# Properties predicted by machine learning for known or invented materials (not calculations)

Hf2Cu/CdSe(0001) metal-semiconductor junction
functional: ML-r2SCAN
interface energy E_int: -0.3 J/m^2

NbTe2/GaN(000-1) metal-semiconductor junction
functional: ML-r2SCAN
interface energy E_int: 1.3 J/m^2

LaSi2 on Ge(111)
functional: ML-r2SCAN
interface energy E_int: -0.1 J/m^2

Sc5Sn3 on F-terminated diamond(001)
functional: ML-r2SCAN
interface energy E_int: -2.8 J/m^2

WIr3/Si(111) metal-semiconductor junction, with interfacial P
functional: ML-r2SCAN
interface energy E_int: 0.1 J/m^2

ZrPt3/c-BN(110) metal-semiconductor junction
functional: ML-r2SCAN
interface energy E_int: 3.8 J/m^2

Rh3Se8/F-terminated diamond(001) metal-semiconductor junction
functional: ML-r2SCAN
interface energy E_int: -3.1 J/m^2

Hf2Cu/4H-SiC(000-1) metal-semiconductor junction
functional: ML-r2SCAN
interface energy E_int: 1.0 J/m^2

V3Si/diamond(111) metal-semiconductor junction
functional: ML-r2SCAN
interface energy E_int: 3.1 J/m^2

NiAl/In2AsP(001) metal-semiconductor junction
functional: ML-r2SCAN
interface energy E_int: 1.2 J/m^2

Zr5Si3/β-Ga2O3(100) metal-semiconductor junction
functional: ML-r2SCAN
interface energy E_int: -2.2 J/m^2

Sc5Si3/GaN(10-10) metal-semiconductor junction
functional: ML-r2SCAN
interface energy E_int: -0.2 J/m^2